# A fitted model's guesses for materials that may not exist (not simulated directly)

crystal; symmetry; system; functional; remark; result
Li4ZnN3H3; Imm2; -; ML-r²SCAN; -; mean electron mass 0.42 m_e
bilayer of ZrNI; -; -; ML-r2SCAN+rVV10; this method failed a lab check; work of separation 0.261 J/m²
Ti8VGe2; C2/m; (010) surface; ML-r²SCAN; -; work function 4.10 eV
FeNbN; P4/nmm; (001) surface; ML-r²SCAN; -; surface energy 1.50 J/m2
amorphous Hf0.52La0.4Mg0.08O1.72; -; -; ML-r2SCAN with HSE06's shift; "a learned potential made the glass; this method failed a lab check"; estimated Tauc gap 5.46 eV
cubic Ba-Pt-Zn compound BaPtZn3; Pm-3m; (110) facet; ML-r²SCAN; -; work function 3.15 eV
triclinic ReSi2O3(AsO4)3; P-1; -; ML-r²SCAN; -; bulk modulus 38.5 GPa
monoclinic SrFeBAs2O8(OH)2; C2/c; -; ML-r2SCAN+U and HSE06; -; static permittivity 9.3